Estimated by a model fitted to DFT

estimated hybrid DFT (HSE06) gives Cl on C's site next to Cl on C's site in 4H-SiC (space group P63mc) (remark: shallow levels aren't counted) a (+6/+4) thermodynamic transition level below the conduction band edge of 2.54 eV.
ML-estimated hybrid DFT (HSE06) gives Si on Hf's site next to Si on O's site in HfO2 (space group Pca21) an E_bind ((Si_Hf-Si_O)•• formed from Si_Hf× + Si_O••, energy released on pairing) of 3.03 eV.
surrogate hybrid DFT (HSE06) gives Sn on Si's site next to interstitial vanadium (V, which isn't a vacancy) in diamond cubic Si (space group Fd-3m) an E_bind (neutral pair from neutral constituents, energy released on pairing) of 0.12 eV.
ML-predicted hybrid DFT (HSE06) predicts that an interstitial Fe atom next to Hf incorporated on the Zr sublattice (Feᵢ–Hf_Zr) in monoclinic ZrO₂ (space group #14) (remark: shallow levels aren't counted) has a (+1/0) thermodynamic transition level above the valence band edge of 3.68 eV.
estimated hybrid DFT (HSE06) gives P incorporated on the O sublattice next to Al incorporated on the Zn sublattice (P_O–Al_Zn) in ZnO (zinc oxide) an E_bind ((Al_Zn-P_O)• formed from Al_Zn• + P_O×, energy released on pairing) of -0.05 eV.
ML-predicted DFT (r2SCAN) gives Cu interstitial migration in α-quartz SiO₂ (space group #154) (2+ charge state) a migration barrier of 0.14 eV.
estimated hybrid DFT (HSE06) predicts that a Ga vacancy next to Li incorporated on the Ga sublattice (V_Ga–Li_Ga) in β-Ga₂O₃ has an E_bind ((Li_Ga-V_Ga)•• formed from Li_Ga• + V_Ga•, energy released on pairing) of 1.03 eV.